ML estimates for materials that may not exist:

Crystal  Space group  Method  Electron band mass [m0]
CsSn4P3O12  R3c  ML-r²SCAN  1.9
BaP3N8  P-1  ML-r²SCAN+U  6
C7H8CuIN2O  P-1  ML-r²SCAN+rVV10  5
Ga3O3N  Imm2  ML-r²SCAN  0.25
C4H12Cl2SrS2  P21/c  ML-r²SCAN+rVV10  1.7
PbCaAs2O6  Pm  ML-r²SCAN  1.0
ReAg5O6  C2/m  ML-r²SCAN  0.9
C6H10Br18O2  P-1  ML-r²SCAN+rVV10  3